Surrogate-model predictions

zinc-blende ZnTe, interstitially diffusing He in charge state +2 by ML-predicted r2SCAN -> activation energy for migration 0.82 eV
Sc2O3 in Ia-3, B in interstitial configuration, q = -1, bixbyite by surrogate r2SCAN -> migration energy 1.79 eV
ZrO2 in P42/nmc, C migration by the vacancy mechanism, tetragonal, on O's site, paired with a vacancy of O, charge +2 by ML-r2SCAN -> migration barrier 1.37 eV
rock-salt MgO, Co in interstitial configuration in charge state -1 by ML-predicted HSE06 -> kinetic barrier to long-range diffusion 0.56 eV
GeO2 in P42/mnm, vanadium migration by the interstitial mechanism, rutile, charge +5 by ML-r2SCAN meta-GGA -> migration barrier 0.88 eV
Y3Al5O12 in Ia-3d, Ca migration by the interstitial mechanism, garnet, charge +2 by ML-estimated r2SCAN -> migration barrier 0.82 eV
TiO2 in I41/amd, iron migration by the vacancy mechanism, anatase, on Ti's site, paired with a vacancy of Ti, charge -5 by ML-HSE06 -> migration barrier 2.07 eV
GaAs, Hf in interstitial configuration [+2], zinc-blende by ML-estimated HSE06 -> rate-limiting migration barrier 1.93 eV
GaSb in F-43m, Ru migration by the interstitial mechanism, zinc-blende, charge 0 by ML-predicted r2SCAN -> migration energy 0.75 eV
BeO, mobile interstitial Ta in charge state +3, wurtzite by ML-predicted r2SCAN -> energy barrier for diffusion (excluding formation) 1.84 eV
Ga2O3 in C2/m, Hf in interstitial configuration, q = +2, β-phase by estimated HSE06 -> migration barrier 1.85 eV
InP, interstitial S atoms, q = +2, zinc-blende by ML-r2SCAN -> diffusion barrier 1.26 eV
CdTe, 0 state of Te-site O with an adjacent Te vacancy, zinc-blende by ML-estimated HSE06 -> long-range migration barrier 1.79 eV
bulk 2H-WS2, +1 state of Cr(i) by estimated r2SCAN -> migration enthalpy 0.96 eV